CsGeBrF2 (No. 11), T = 300 K by ML-r²SCAN+rVV10 => phonon thermal diffusivity Dph 0.48 mm²/s
VCr2Si (Ama2) by ML-r²SCAN => resistivity–mean free path product along the worst axis 15.2 ×10⁻¹⁶ Ω m²
Ag2SnCl4 (Fmm2) by ML-r²SCAN+rVV10 shifted to the HSE06 gap => theoretical maximum power conversion efficiency of a 0.5 μm thick solar cell from direct absorption 1.2 %
Bi3OsO7 (P21) by ML-r²SCAN => ω_max 751 1/cm
GeMoO4 (No. 141) by ML-r²SCAN+U => B/G 2.00
KSc(SeO3)(SeO4) (No. 166) by ML-HSE => estimated minimum vertical gap between the valence and conduction bands 5.89 eV
Cs2KHoCl6 (No. 19) by ML-r²SCAN+rVV10 (remark: 4f levels left out) => estimated slope of Eg versus the natural logarithm of volume 0.02 eV
SbTe (No. 164) by ML-r²SCAN+rVV10 => V/N 32.3 Å³ per atom